Task: estimate the ML-r²SCAN result for Fe3Cu8Ni2Rh6N in C2/m.
Answer: estimated energy band gap 0.00 eV

Task: estimate the ML-RPBE result for the (111) face of cubic PdBi2 in Fm-3m.
Answer: chlorine adsorption energy calculated with the RPBE functional -0.40 eV

Task: estimate the ML-r²SCAN result for ZrTiSn in P4/nmm.
Answer: estimated energy band gap 0.00 eV

Task: estimate the ML-r²SCAN result for trigonal Yb6Ti6NbGaCo2 in P3m1.
Answer: estimated energy band gap 0.00 eV

Task: estimate the ML-DD-RSH-CAM result for Si-site C in hexagonal silicon diphosphate in P6_3/m (remark: further charges may be stable).
Answer: (0/−) CTL above the VBM 7.10 eV

Task: estimate the ML-HSE result for tetragonal Be2HfF8 in I4_1/acd.
Answer: optical dielectric constant 2.01

Q: What does ML-r²SCAN give for monoclinic lithium metahafnate in C2/m?
A: The electron effective mass m* is 0.91 m_0.

Task: estimate the ML-r²SCAN result for orthorhombic Sc3TaO7 in Cmmm.
Answer: static dielectric constant 40.6

Task: estimate the ML-r²SCAN+rVV10 result for orthorhombic Cs2K2HfSe4 in C222.
Answer: m_h* 1.98 m_0

Task: estimate the ML-GGA-PBEsol result for Ca3Al5GeAu4 in I-42d.
Answer: resistivity ρ at 300 K 23.3 μΩ cm

Task: estimate the ML-r²SCAN result for Sb-doped Rh at 700 K.
Answer: grain boundary segregation free energy -0.66 eV

Q: What does ML-r²SCAN give for the (001) surface of MgSc2O4 in Cmce?
A: The ionization potential (IP) is 6.30 eV.